Machine-learning estimates, not calculations

CdTe, vacancy-assisted diffusion of substitutional carbon on tellurium sites, q = -2 by estimated HSE06 -> migration barrier 2.07 eV
ZnSe (space group F-43m), Co migration by the interstitial mechanism, zinc-blende, charge +1 by estimated HSE06 -> migration barrier 0.45 eV
β-Si3N4, vacancy-assisted diffusion of substitutional carbon on nitrogen sites, q = +2 by ML-estimated r2SCAN -> migration barrier 4.13 eV
3C-SiC, vacancy-assisted diffusion of substitutional molybdenum on silicon sites, q = -1 by ML-estimated r2SCAN -> migration barrier 4.05 eV